Formula, Space group, Method, ε2 at 0.75 eV excluding the intraband (Drude) term
Y8C3OS4, "R-3m, rhombohedral", ML-DFT (r2SCAN), 1.27
Ta4V12SnS26, "Cm, monoclinic", ML-r²SCAN+rVV10, 7.6
InNiBi2, C2/m, ML-r²SCAN+rVV10, 59
La2Sc2ZnGa5, "P2, monoclinic", ML-DFT (r2SCAN), 42.7
Ni2AsTe, "P-6m2, hexagonal", ML-DFT (r2SCAN), 58
Sr8Sn12Bi11Pd4Au3, "P1, triclinic", ML-r²SCAN+rVV10, 42.4
Ga2Rh3Mg, "P-3m1, trigonal", ML-DFT (r2SCAN), 19.5
Ga9Zn7Sb8, "Fm-3m, cubic", ML-DFT (r2SCAN), 42.9
La2PdPt3Al4, P-4m2, ML-DFT (r2SCAN), 56
NiRhPtAl, "F-43m, cubic", ML-DFT (r2SCAN), 30.5
HfPt3Zn2, "P-3m1, trigonal", ML-DFT (r2SCAN), 66
NdCuBi2, "P4/nmm, tetragonal", ML-r²SCAN+rVV10, 24.5